{"compound": "CuAu (101)/LiTaO3 (10−10) (lithium niobate type) interface", "method": "ML-r2SCAN+rVV10 with HSE06 band edges", "n-SBH [eV]": 1.71}
{"compound": "Ir (001)/KCl (001) (rock salt type) interface", "method": "ML-r2SCAN+rVV10 with HSE06 band edges", "n-SBH [eV]": 3.19}
{"compound": "NiAl (110)/ZnF2 (100) (rutile type) interface", "method": "ML-r2SCAN+rVV10 with HSE06 band edges", "n-SBH [eV]": 1.19}
{"compound": "Pt3Sn (111)/Si2N2O (110) (sinoite type) interface", "method": "ML-r2SCAN+rVV10 with HSE06 band edges", "n-SBH [eV]": 4.69}
{"compound": "Cu(111) on ScPO4(100) (zircon structure)", "method": "ML-r2SCAN+rVV10 with HSE06 band edges", "n-SBH [eV]": 2.10}
{"compound": "Pd(001) on Li3PO4(010) (lithiophosphate structure)", "method": "ML-r2SCAN+rVV10 with HSE06 band edges", "n-SBH [eV]": 4.72}
{"compound": "Mo (110)/Si2N2O (010) (sinoite type) interface", "method": "ML-r2SCAN+rVV10 with HSE06 band edges", "n-SBH [eV]": 3.84}
{"compound": "Ir (001)/LaInO3 (010) (orthorhombic perovskite type) interface", "method": "ML-r2SCAN+rVV10 with HSE06 band edges", "n-SBH [eV]": 1.97}
{"compound": "Pd (111)/HfO2 (001) (baddeleyite structure) interface", "method": "ML-r2SCAN+rVV10 with HSE06 band edges", "n-SBH [eV]": 2.29}
{"compound": "Re (0001)/HfO2 (100) (polar orthorhombic hafnia structure) interface", "method": "ML-r2SCAN+rVV10 with HSE06 band edges", "n-SBH [eV]": 2.09}
{"compound": "Sc (0001)/LaOCl (001) (matlockite type) interface", "method": "ML-r2SCAN+rVV10 with HSE06 band edges", "n-SBH [eV]": 0.86}
{"compound": "Bi (0001)/LaOBr (001) (matlockite type) interface", "method": "ML-r2SCAN+rVV10 with HSE06 band edges", "n-SBH [eV]": 1.56}
{"compound": "Ir (001)/AlPO4 (10−12) (berlinite type) interface", "method": "ML-r2SCAN+rVV10 with HSE06 band edges", "n-SBH [eV]": 3.45}
{"compound": "Sb (0001)/InTaO4 (−111) (wolframite type) interface", "method": "ML-r2SCAN+rVV10 with HSE06 band edges", "n-SBH [eV]": 2.08}
{"compound": "Pt (111)/TiO2 (110) (brookite structure) interface", "method": "ML-r2SCAN+rVV10 with HSE06 band edges", "n-SBH [eV]": 0.83}
{"compound": "Au (111)/SnO2 (100) (rutile type) interface", "method": "ML-r2SCAN+rVV10 with HSE06 band edges", "n-SBH [eV]": -0.34}
{"compound": "Tl (0001)/HfO2 (101) (tetragonal zirconia structure) interface", "method": "ML-r2SCAN+rVV10 with HSE06 band edges", "n-SBH [eV]": 1.71}
{"compound": "Al(111) on Ta3N5(011) (pseudobrookite structure)", "method": "ML-r2SCAN+rVV10 with HSE06 band edges", "n-SBH [eV]": 0.08}
{"compound": "Cu3Au (111)/Sr-terminated SrHfO3 (101) (orthorhombic perovskite type) interface", "method": "ML-r2SCAN+rVV10 with HSE06 band edges", "n-SBH [eV]": 2.76}
{"compound": "Au(111) on GeO2(100) (rutile structure)", "method": "ML-r2SCAN+rVV10 with HSE06 band edges", "n-SBH [eV]": -0.11}
{"compound": "In (101)/HfGeO4 (112) (scheelite type) interface", "method": "ML-r2SCAN+rVV10 with HSE06 band edges", "n-SBH [eV]": 2.71}
{"compound": "Co (0001)/HfO2 (110) (polar orthorhombic hafnia structure) interface", "method": "ML-r2SCAN+rVV10 with HSE06 band edges", "n-SBH [eV]": 2.76}
{"compound": "Pt3Sn (111)/AlF3 (10−10) (rhombohedral trifluoride type) interface", "method": "ML-r2SCAN+rVV10 with HSE06 band edges", "n-SBH [eV]": 2.71}
{"compound": "NiAl(110) on MgO(001) (rock salt structure)", "method": "ML-r2SCAN+rVV10 with HSE06 band edges", "n-SBH [eV]": 3.59}
{"compound": "Pd(001) on MgWO4(−111) (wolframite structure)", "method": "ML-r2SCAN+rVV10 with HSE06 band edges", "n-SBH [eV]": 1.28}
{"compound": "Pb (111)/CaF2 (111) (fluorite type) interface", "method": "ML-r2SCAN+rVV10 with HSE06 band edges", "n-SBH [eV]": 3.60}
{"compound": "Ru(0001) on BiOCl(001) (matlockite structure)", "method": "ML-r2SCAN+rVV10 with HSE06 band edges", "n-SBH [eV]": -0.06}
{"compound": "CuZn (110)/Si2N2O (110) (sinoite type) interface", "method": "ML-r2SCAN+rVV10 with HSE06 band edges", "n-SBH [eV]": 4.17}
{"compound": "Tl (0001)/YAlO3 (010) (orthorhombic perovskite type) interface", "method": "ML-r2SCAN+rVV10 with HSE06 band edges", "n-SBH [eV]": 3.67}
{"compound": "Rh (111)/BaWO4 (001) (scheelite type) interface", "method": "ML-r2SCAN+rVV10 with HSE06 band edges", "n-SBH [eV]": 2.36}
{"compound": "Pb (111)/YF3 (010) (β-YF3 type) interface", "method": "ML-r2SCAN+rVV10 with HSE06 band edges", "n-SBH [eV]": 3.42}
{"compound": "Ag(111) on MgSiN2(100) (β-NaFeO2 structure)", "method": "ML-r2SCAN+rVV10 with HSE06 band edges", "n-SBH [eV]": 3.44}